ordered Ga₀.₇₅In₀.₂₅P [P4̄3m], native phosphorus interstitial | ML-r2SCAN with HSE06 band edges (remark: further charges may be stable) | (+/0) defect level above the top of the valence band: 0.97 eV
Na₂Ge₂O₃ [I2₁3], calcium substitutional on sodium | ML-hybrid DFT (HSE06) (remark: further charges may be stable) | (+/0) defect level above the top of the valence band: 1.67 eV
InVO4 [Cmcm], Cl on O's site | ML-hybrid DFT (HSE06) (remark: further charges may be stable) | (+/0) defect level above the top of the valence band: 2.75 eV
Ga₁₃BiAs₁₂ [R3], antisite arsenic on the gallium sublattice | ML-DD-RSH-CAM (remark: further charges may be stable) | (+/0) defect level above the top of the valence band: 0.71 eV
K₄SmY₃S₈ [P2₁/c], native potassium interstitial | ML-r2SCAN+rVV10 with HSE06 band edges (remark: further charges may be stable; 4f levels left out) | (+/0) defect level above the top of the valence band: 3.05 eV
Au₃NbTe₄ [P4̄3m], fluorine substitutional on tellurium | ML-hybrid DFT (HSE06) (remark: further charges may be stable) | (+/0) defect level above the top of the valence band: 0.91 eV
MgP₂ [P4₃2₁2], silicon substitutional on phosphorus | ML-r2SCAN with HSE06 band edges (remark: further charges may be stable) | (+/0) defect level above the top of the valence band: 0.42 eV
Ag₂BaSnSeS₃ [Cm], tin-site vacancy | ML-r2SCAN+rVV10 with HSE06 band edges (remark: further charges may be stable) | (+/0) defect level above the top of the valence band: 0.15 eV
ScInS₃ [R3c], antisite sulfur on the indium sublattice | ML-hybrid DFT (HSE06) (remark: further charges may be stable) | (+/0) defect level above the top of the valence band: 1.07 eV
SrCa(CO3)2 [Pmc21], Cl on O's site | ML-r2SCAN with HSE06 band edges (remark: further charges may be stable) | (+/0) defect level above the top of the valence band: 3.67 eV
BAsO₄ [P3₁21], silicon substitutional on boron | ML-DD-RSH-CAM (remark: further charges may be stable) | (+/0) defect level above the top of the valence band: 6.65 eV
Ba₂MgBi₂ [Cmc2₁], native barium interstitial | ML-hybrid DFT (HSE06) (remark: further charges may be stable) | (+/0) defect level above the top of the valence band: 0.98 eV